The following values are all machine-learning estimates of the named functional's results, rather than calculations or measurements. Some random noise has been added.

When the Re(0001)/TiC(110) (rock salt structure) interface after the addition of 9.1e14 Al atoms per square centimetre (remark: not checked against measurements) is treated with ML-r2SCAN, the relaxed separation energy per unit area is about 3.3 J/m2.
With exchange and correlation described by ML-HSE06, the pairing energy (isolated neutral defects minus neutral pair, positive if bound) for a single Cd atom replacing W in the first coordination shell of the W adatom in monolayer WS2 is about 6.1 eV.
Checked the ML-HSE06 defect-pair binding energy (all species neutral, positive for attraction) for the nearest-neighbour pair of the Pd-on-Al substitution and Ag at an interstitial site in AlAs and got 0.9 eV.
If you need the bulk-to-interface transfer energy (dopant energy at the best interface site minus that in the semiconductor) for Zn substituting for Si located at the Si(110)/ZrGa boundary (remark: an idealized interface), ML-r2SCAN gives about -2.3 eV.
For the In(101)/molybdenum disilicide-type WSi2(001) stack with 8.5e14 atoms/cm² of S between the layers (remark: not checked against measurements), we find the ML-r2SCAN relaxed work of separation to be about 0.5 J/m².
For the neutral-pair binding energy (positive when the pair is more stable than its separate neutral parts) for the C monovacancy paired with Sr at a site normally held by Si at nearest-neighbour distance in 4H-SiC, the ML-HSE06 value is about 5.22 eV.
ML-HSE06 | the first-neighbour pair formed by La occupying one Ge site and interstitial Ag in Ge | binding energy (cost of moving the two defects far apart, all species neutral) | 2.2 eV
The ML-HSE06 functional places the pair binding energy (neutral charge states, negative if unbound) for Ta on the Ge sublattice with a single Li atom replacing Si as its nearest neighbour in SiGe at about 3.0 eV.
The dopant segregation energy that ML-r2SCAN assigns to the Zn-on-Si substitution where Y meets Si(111) (remark: an idealized interface) is -2.0 eV.
The relaxed work of separation (impurity left on the energetically preferred surface) that ML-r2SCAN assigns to Pb(001) on C40-type TaSi2(10-11) with N at 1/3 monolayer coverage between them (remark: not checked against measurements) is about 0.9 J/m².
The table lists the ML-r2SCAN segregation energy per atom (most stable interface position minus a position inside the semiconductor) for a single C interstitial at the boundary between Si(110) and a film of TiIr (remark: an idealized interface) as -3.4 eV.
Our ML-r2SCAN+rVV10 estimate of the relaxed work of separation (impurity left on the energetically preferred surface) for an interface holding C at 7.9 atoms per nm² between Ag(111) and IrO2(110) (rutile structure) (remark: this method has passed no lab check, and failed one on pairs that react) is 0.7 J/m2.
ML-r2SCAN predicts the relaxed interfacial work of separation for the In(101)/Ta-ended TaN(0001) (tungsten carbide structure) boundary decorated with 1.2e15 atoms/cm² of F (remark: not checked against measurements) to be 0.1 J/m2.
The ML-HSE06 number for the pair stabilization energy (energy saved by combining two neutral defects into a neutral complex) of Si with Be on the Si sublattice sitting right next to the Na-on-Si substitution is 2.03 eV.
Our ML-HSE06 estimate of the pair binding strength (energy by which the neutral pair lies below its separate neutral constituents) for an interstitial Pt atom and one Br atom in place of a host O atom on neighbouring sites in TiO2 (P42/mnm) is -0.6 eV.
Going by ML-HSE06, the capture energy (drop in energy on adding one neutral interstitial to the neutral cluster) for an interstitial W atom bound to a cluster of four In substituted next to a vacancy in silicon should be 1.2 eV.
